Surrogate-model predictions

Calculations on H(i)-C(i) in monoclinic gallium(III) oxide with surrogate hybrid DFT (HSE06) yield a complex binding energy for C(i)⁰ + H(i)¹⁺ → (C(i)–H(i))¹⁺ (energy cost of separating the pair) of 0.78 eV. Calculations on Ta(Hf)-Se(O) in m-hafnia with ML-predicted hybrid DFT (HSE06) (remark: shallow levels aren't counted) yield a (0/1-) thermodynamic transition level above the valence band edge of 4.88 eV. With ML-hybrid DFT (HSE06), we obtain for H(i)-Cl(As) in zinc-blende aluminum arsenide (space group F-43m, #216) a complex binding energy for neutral pair from neutral constituents (energy cost of separating the pair) of 2.1 eV. Calculations on K(i)-Sn(C) in diamond (carbon) with ML-predicted hybrid DFT (HSE06) yield a complex binding energy for Fermi energy at the valence band edge (energy cost of separating the pair) of -0.07 eV.